# Learned estimates of DFT results for materials that may not exist (not simulated directly)

We ran ML-r2SCAN+rVV10 on orthorhombic Hg3Zn2SSe4 (#44) (evaluated at temperature T = 300 K) and found that its κ_lat without phonon-isotope scattering is 0.6 W/(m·K).
We ran ML-r2SCAN+rVV10 on AgGaS2 (101) on a ThCl4 (101) substrate (remark: this method failed a lab check) and found that its interface separation energy is 0.4 J/m2.
When an YPt2 contact to GaAs (100) is calculated with ML-r2SCAN, the energy per unit interface area is 0.3 J/m2.
When a Cu3Au (111)/orthorhombic perovskite-structured NaTaO3 (010) stack is calculated with ML-r2SCAN+rVV10 with HSE06 band edges, the Schottky barrier to the conduction band is 0.7 eV.
We ran ML-r2SCAN on paired Zn-on-Cd and Cd-on-Zn antisites in trigonal Sr2CdZnO2S2 (#156) (charge: 0) and found that its swap energy ΔE_swap for two nearby atoms is 0.1 eV.
We ran ML-HSE06 on Zn2Bi2Te5 (P63/mmc) and found that its predicted band gap is 0.6 eV.
When crystalline Ni3Al on amorphous Al2O3 is calculated with ML-r2SCAN (remark: a learned potential made the glass), the rigid work of separation is 1.5 J/m2.
We ran ML-r2SCAN+U on the (11-20) face of hexagonal NaNiCl3 (#194) (from the bulk band edges) and found that its ionization potential (IP) is 7.4 eV.
We ran ML-r2SCAN+rVV10 on orthorhombic Ba2Ge3Si (#62) and found that its predicted band gap is 0.8 eV.
When a-Sn0.64In0.2Zn0.16O1.74 is calculated with ML-r2SCAN+rVV10 (remark: a learned potential made the glass), the mass per unit volume is 6.6 g/cm³.
When the junction between NaTaO3 and SrHfxSn1−xO3 (x = 0.5), strained to KTaO3 (001) is calculated with an ML model of a dielectric-dependent hybrid + spin-orbit coupling (remark: this method failed a lab check), the VBM of NaTaO3 relative to SrHf0.5Sn0.5O3 is 0.5 eV.
When the junction between BaSnxTi1−xO3 (x = 0.25) and AgTaO3, strained to NdScO3 (001) is calculated with an ML model of a dielectric-dependent hybrid + spin-orbit coupling (remark: this method failed a lab check), the VBM of BaSn0.25Ti0.75O3 relative to AgTaO3 is -0.6 eV.
We ran ML-r2SCAN+rVV10 on orthorhombic BiFCl (#25) and found that its compression modulus is 38 GPa.
When a-Ge42Se23Sb19Te16 is calculated with an ML model of a learned potential, the density (d) is 5.2 g/cm³.
We ran ML-r2SCAN on amorphous Co43B38W19 alloy (remark: a learned potential made the glass) and found that its formation energy per atom is 0.0 eV atom⁻¹.
We ran ML-HSE06 + spin-orbit coupling on GaAs/Si on Si(001) (remark: this method failed a lab check) and found that its VBM of GaAs relative to Si is 0.5 eV.
We ran ML-r2SCAN+rVV10 with HSE06 band edges on SnO monolayer/TiC (100) (remark: this method failed a lab check) and found that its Schottky barrier to the conduction band is 1.6 eV.
We ran ML-r2SCAN+rVV10 on K10Li3Yb3Np2I30 (P-1) and found that its conduction-band effective mass is 19 m_e.
We ran ML-r2SCAN+rVV10 on a-ZnO-SiO2-SnO2-In2O3 (15.9 mol% SiO2, 13.8 mol% SnO2 and 5.8 mol% In2O3, balance ZnO) (remark: a learned potential made the glass) and found that its mass per unit volume is 5.4 g/cm³.
We ran ML-r2SCAN+U on the (110) surface of CaCoSn2O6 (C2/c) and found that its γ_surf is 0.9 J/m2.
When a W2B contact to AlGaN2 (000-1) is calculated with ML-r2SCAN with HSE06 band edges (remark: this method failed a lab check), the Schottky barrier to the conduction band is 1.2 eV.
We ran ML-RPBE on the (1-10) surface of NaGeO3 (P-1) and found that its Ead of H using RPBE is -0.8 eV.
We ran ML-r2SCAN on a Ca3Au contact to GaN (0001) and found that its energy per unit interface area is 0.7 J/m2.
When Ba8Bi3Sb2 (Cmmm) is calculated with ML-HSE06, the predicted band gap is 0.0 eV.
We ran ML-r2SCAN+rVV10 on amorphous Y2O3-doped GeO2 (13 mol% Y2O3) (remark: a learned potential made the glass) and found that its formation energy per atom is -2.2 eV atom⁻¹.
When monoclinic YSc2CoAgRh (#14) is calculated with ML-r2SCAN, the G is 33 GPa.
We ran ML-r2SCAN on the (111) face of orthorhombic CsBiF4 (#62) and found that its ionization potential (IP) is 6.8 eV.
When rhombohedral Mg3LaGaO6 (#167) is calculated with ML-r2SCAN, the compression modulus is 135 GPa.
When the (213) face of tetragonal MgTi4Ni5 (#123) is calculated with an ML model of the study of adsorption in HSE06 (starting from r2SCAN+rVV10's structures), the adsorption energy E_ads of H at the HSE06 level is -1.0 eV.
When monoclinic Ga2RuO5 (#12) is calculated with ML-r2SCAN, the low-frequency dielectric constant is 13.
When monoclinic GaVSe2O8 (#14) is calculated with ML-r2SCAN and HSE06, the low-frequency dielectric constant is 8.
We ran ML-r2SCAN+rVV10 on Pm-3m CsBr(110) on P21/c Ba2TiO4(10-1) (remark: this method failed a lab check) and found that its interface separation energy is 0.5 J/m2.